Estimated by a model fitted to DFT

When RbSmS2(0001) (R-3m) covered by NbAu2(10-11) (P6/mmm) is calculated with ML-r2SCAN+rVV10 (remark: this method failed a lab check: work of separation), the separation work is 0.45 J m-2. When a film of CoAl(110) on BaO-ended BaSnO3(001) is calculated with ML-r2SCAN+rVV10 (remark: this method failed a lab check: a work of adhesion's change between two substrates), the ideal work of separation (W_sep) is 0.8 J m-2. When CaNb2O6(100) (Pbcn) covered by Hf5Ge3(10-10) (P6_3/mcm) is calculated with ML-r2SCAN+rVV10 (remark: this method failed a lab check: work of separation), the separation work is 0.79 J m-2. We ran ML-r2SCAN+rVV10 on Pm-3m HfIr3(100) on R-3m Ba3Nb2O8(01-12) (remark: this method failed a lab check: work of separation) and found that its separation work is 1.43 J m-2. We ran ML-r2SCAN+rVV10 on ZnGeP2(100) (I-42d) covered by IrGe(001) (Pnma) (remark: this method failed a lab check: work of separation) and found that its separation work is 2.27 J m-2. We ran ML-r2SCAN+rVV10 on CsPbF3(110) (Pm-3m) covered by MgWO4(010) (P2/c) and found that its separation work is 0.74 J m-2. We ran ML-r2SCAN+rVV10 on a film of CoAl(110) on Pb-ended PbTiO3(100) (remark: this method failed a lab check: a work of adhesion's change between two substrates) and found that its ideal work of separation (W_sep) is 1.32 J m-2. We ran ML-r2SCAN+rVV10 on BiTaO4(110) (Pnna) covered by Hf(10-10) (P6_3/mmc) (remark: this method failed a lab check: work of separation) and found that its separation work is 3.78 J m-2. We ran ML-r2SCAN+rVV10 on PdHg(101) (P4/mmm) covered by Cu3Sn(100) (Pmmn) and found that its separation work is 2.18 J m-2. When P6/mmm VB2(10-11) on P-3m1 MgCl2(0001) is calculated with ML-r2SCAN+rVV10 (remark: this method failed a lab check: work of separation), the separation work is 0.26 J m-2. When CsHgF3(100) (Pm-3m) covered by Ta2GaC(0001) (P6_3/mmc) is calculated with ML-r2SCAN+rVV10 (remark: this method failed a lab check: work of separation), the separation work is 4.18 J m-2. We ran ML-r2SCAN+rVV10 on Fe3Al2Si4(001) (Cmcm) covered by LaZn5(10-10) (P6/mmm) and found that its separation work is 2.89 J m-2. We ran ML-r2SCAN+rVV10 on C2/m Ni3Sn4(100) on I4/mcm Zr2Ni(101) and found that its separation work is 3.77 J m-2. When P63/mmc AlTi4N3(0001) on Fm-3m Ba2MgWO6(111) is calculated with ML-r2SCAN+rVV10 (remark: this method failed a lab check: work of separation), the separation work is 1.88 J m-2. We ran ML-r2SCAN+rVV10 on a film of Sc(0001) on Al-ended LiAlO2(101) (remark: this method failed a lab check: a work of adhesion's change between two substrates) and found that its ideal work of separation (W_sep) is 2.55 J m-2. When MgV2O6(001) (C2/m) covered by Hf3Al3C5(0001) (P6_3/mmc) is calculated with ML-r2SCAN+rVV10 (remark: this method failed a lab check: work of separation), the separation work is 2.79 J m-2.